Learned estimates of DFT results.

Compound & Space group & Case & Method & Remark & Result \\
\hline
P63/mmc WS2(0001) on Fm-3m Rb2S(111) & - & - & ML-r2SCAN+rVV10 & this method failed a lab check & work of separation (WoS) 0.26 J/m2 \\
SrMg4Si2 & P42/mnm & - & ML-DFT (r2SCAN) & - & plasma energy ħω_p 2.96 eV \\
Ba3Zr2O7 & Fmm2 & N on O's site & ML-r2SCAN with HSE06 band edges & further charges may be stable & E(0/−1) - E_VBM 1.99 eV \\
amorphous SiO2/HfO2 with an oxide layer of 50% W and 50% P, at 10.9×10¹⁴ cations/cm² & - & - & ML-DFT (r2SCAN) & a learned potential made the glass; this method failed a lab check; the HfO2 is largely crystalline & ΔVth -0.342 V \\
SnBa₆O₈ & No. 119 & - & ML-DFT (r2SCAN) & - & optical permittivity ε_opt 3.76 \\
TiIr/CdSe(0001) Schottky junction & - & - & ML-r2SCAN with HSE06 band edges & this method failed a lab check & electron injection barrier -0.36 eV \\
Sc(C2N3)(CN2) & Pmma & - & ML-r2SCAN+rVV10 & - & predicted band gap 1.91 eV \\
cubic NaCl(100) on top of orthorhombic SrSnO₃(001) & - & - & ML-r2SCAN+rVV10 & this method failed a lab check & work of separation (WoS) 0.64 J/m2 \\